Surrogate-model predictions

Calculations on one Ag atom in place of a host B atom immediately neighbouring the Cl_N substitutional defect in h-BN [P63/mmc] with estimated HSE06 (remark: shallow levels aren't counted) yield a position of the +2/+1 level above the VBM of 0.19 eV.

Calculations on the first-neighbour pair formed by the H_i defect and interstitial Co in polar orthorhombic HfO2 with surrogate HSE06 (remark: shallow levels aren't counted) yield a thermodynamic -2/-4 level above the valence band of 5.93 eV.

Calculations on a nearest-neighbor pair of interstitial N and N replacing an O atom in monoclinic ZrO2 with estimated HSE06 (remark: shallow levels aren't counted) yield a +7/+6 level relative to the VBM of 0.43 eV.

Calculations on the nearest-neighbour configuration of the S-on-O substitution and one Ca atom in place of a host Y atom in cubic Y2O3 [Ia-3] with ML-HSE06 (remark: shallow levels aren't counted) yield a thermodynamic charge transition level (+1/-1) from the valence band of 2.12 eV.

With ML-HSE06, we obtain for Ag replacing a Ga atom paired with S replacing an O atom in beta-Ga2O3 (remark: shallow levels aren't counted) a location of ε(+2/0) above the valence band edge of 2 eV.